Machine-learning estimates, not calculations

crystal, method, remark, work of separation [J/m²]
ZrSe2 (0001)/AgScSe2 (0001), ML-estimated r2SCAN+rVV10, -, 0.7
Mo (111)/TbHg (110), ML-estimated r2SCAN+rVV10, -, 3.1
Ag (110)/BaPd (010), ML-estimated r2SCAN+rVV10, -, 1.3
Ag(001) on YOF(0001) (rhombohedral oxyfluoride structure), ML-estimated r2SCAN+rVV10, this method failed a lab check: a work of adhesion's change between two substrates, 0.5